Estimates for ideal, clean interfaces

surrogate r2SCAN+rVV10 predicts that a film of Au (110) (Fm3̄m) on RbMnF₃ (100) (Pm3̄m) (remark: this method failed a lab check: work of separation) has a W_sep of 0.7 J/m².

surrogate r2SCAN+rVV10 predicts that a film of MgB₂ (101̄0) (P6/mmm) on BaNiF₆ (112̄0) (R3̄m) (remark: this method failed a lab check: work of separation) has a W_sep of 4.4 J/m².

surrogate r2SCAN+rVV10 predicts that Pm-3m PdCu3(110) on Fd-3m Mg2GeO4(110) (remark: this method failed a lab check: work of separation) has a W_sep of 1.5 J/m².

surrogate r2SCAN+rVV10 predicts that Fm-3m KH(100) on Pa-3 SrN2O6(100) has a W_sep of 0.3 J/m².

surrogate r2SCAN+rVV10 predicts that a film of YSi (010) (Cmcm) on Fe (100) (Im3̄m) has a W_sep of 2.5 J/m².

surrogate r2SCAN+rVV10 gives Pbcn FeAl3Si2(001) on F-43m GaSb(100) (remark: this method failed a lab check: work of separation) a W_sep of 2.1 J/m².

surrogate r2SCAN+rVV10 gives I41/amd Mo2N(101) on P4/nmm HfSiS(001) a W_sep of 2 J/m².

surrogate r2SCAN+rVV10 predicts that a film of K₂Se (111) (Fm3̄m) on Sr₃V₂O₈ (0001) (R3̄m) has a W_sep of 1 J/m².

surrogate r2SCAN+rVV10 predicts that Pm-3m CoAl(110) on I4/mmm Y2BiO2(103) has a W_sep of 1.7 J/m².

surrogate r2SCAN+rVV10 predicts that Fd-3m HfMo2(111) on P-6m2 MoP(0001) has a W_sep of 6.3 J/m².

surrogate r2SCAN+rVV10 predicts that a film of Pt (110) (Fm3̄m) on LaRhO₃ (001) (Pnma) (remark: this method failed a lab check: work of separation) has a W_sep of 2.7 J/m².

surrogate r2SCAN+rVV10 gives a film of ZnGa₂O₄ (111) (Fd3̄m) on Cu₂O (111) (Pn3̄m) a W_sep of 1.9 J/m².

surrogate r2SCAN+rVV10 gives a film of Sn (100) (I4₁/amd) on Na₂PtO₂ (001) (Immm) (remark: this method failed a lab check: work of separation) a W_sep of 0.5 J/m².

surrogate r2SCAN+rVV10 gives a film of ScAs (100) (Fm3̄m) on TiIr₃ (100) (Pm3̄m) a W_sep of 4 J/m².

surrogate r2SCAN+rVV10 gives a film of V₃Si (110) (Pm3̄n) on RbAu (110) (Pm3̄m) (remark: this method failed a lab check: work of separation) a W_sep of 1.6 J/m².

surrogate r2SCAN+rVV10 gives a film of Pt₂Si (100) (I4/mmm) on NiAl (110) (Pm3̄m) a W_sep of 3.5 J/m².

surrogate r2SCAN+rVV10 predicts that a film of Mo₅Ge₃ (110) (I4/mcm) on SiO₂ (011̄1) (P3₂21) (remark: this method failed a lab check: work of separation) has a W_sep of 2 J/m².

surrogate r2SCAN+rVV10 predicts that P42/mnm RuO2(101) on I41/amd CaCrO4(110) (remark: this method failed a lab check: work of separation) has a W_sep of 0.9 J/m².

surrogate r2SCAN+rVV10 gives a film of Nb₃Se₄ (112̄0) (P6₃/m) on PdSi (101) (Pnma) a W_sep of 1 J/m².

surrogate r2SCAN+rVV10 predicts that a film of Ti₂O₃ (112̄0) (R3̄c) on Y₄C₅ (010) (Pbam) has a W_sep of 2 J/m².

surrogate r2SCAN+rVV10 predicts that I4/mcm Nb5Ge3(110) on Pm-3m YPd3(111) has a W_sep of 3.3 J/m².

surrogate r2SCAN+rVV10 gives a film of TaSi₂ (101̄1) (P6₄22) on SrZn₂P₂ (0001) (P3̄m1) (remark: this method failed a lab check: work of separation) a W_sep of 1.5 J/m².

surrogate r2SCAN+rVV10 gives a film of RuAl (100) (Pm3̄m) on SrMg (100) (Pm3̄m) a W_sep of 3.5 J/m².

surrogate r2SCAN+rVV10 gives I4/mmm La2BiO2(103) on P63/mmc Ru(10-11) a W_sep of 2.4 J/m².